Machine-learning estimates for known or invented materials (not first-principles results):

We ran ML-r2SCAN on tetragonal Zr4Tc (space group I4/m) and found that its plasma frequency is 4.1 eV.

When a neutral vacancy on the oxygen sublattice (V_O) in tetragonal Lu2Cd6Th2O6S7 (space group P-4m2) (oxygen chemical potential at its upper limit) is calculated with ML-r2SCAN, the formation energy is 6.4 eV.

We ran ML-r2SCAN on a neutral vacancy on the manganese sublattice (V_Mn) in orthorhombic PuTiMn2Si4 (space group Pbam) (manganese chemical potential at its upper limit) and found that its formation energy is 1.8 eV.

When single-layer α-In2Se3 (tetrahedral In down) contacted by Co(0001) is calculated with ML-r²SCAN+rVV10 with HSE06 band edges (remark: this method failed a lab check), the electron barrier is 0.1 eV.

We ran ML-r2SCAN on amorphous SiO2/HfO2 with an oxide layer of 50% Ag and 50% Nd (remark: a learned potential made the glass; this method failed a lab check; the HfO2 is largely crystalline) and found that its threshold shift is -0.85 V.

We ran ML-r²SCAN+U on Cr2SO5 (space group C2/c) and found that its estimated band gap is 1.6 eV.

We ran ML-HSE06 on tetragonal Cs2SnBr5Cl (space group I4mm) and found that its estimated band gap is 2.5 eV.

When tetragonal La3Hf3Fe2Co2Cu6 (space group I-4m2) is calculated with ML-r2SCAN, the bulk modulus is 91 GPa.

We ran ML-r²SCAN+rVV10 with HSE06 band edges on the VN(100)/CaPtO3(010) interface (remark: this method failed a lab check) and found that its electron barrier is 1.1 eV.

We ran ML-r2SCAN on cubic Hg3OF4 (space group P2_13) and found that its electronic permittivity by r2SCAN is 4.1.

We ran ML-r²SCAN+rVV10 on a neutral vacancy on the copper sublattice (V_Cu) in orthorhombic Sc6Cu4Ir2RuPt2 (space group Pmmn) (copper chemical potential at its upper limit) and found that its formation energy is 0.9 eV.

We ran ML-r2SCAN on tetragonal Ni5GaP (space group P4/mmm) and found that its formation energy is -0.4 eV/atom.

We ran ML-r2SCAN on HgAs8Pb3O24 (space group I41/acd) and found that its electron effective mass is 1.0 m_e.

We ran ML-r²SCAN+rVV10 with HSE06 band edges on the NbAs(101)/InBr(010) interface (remark: this method failed a lab check) and found that its electron barrier is 0.5 eV.

When the (11-20) hexagonal Ti12In5C8 surface (space group P-6m2) is calculated with ML-r2SCAN, the work function is 3.7 eV.

When amorphous La83Ba17 oxide is calculated with ML-r²SCAN+rVV10 (remark: a learned potential made the glass), the formation energy is -3.5 eV/atom.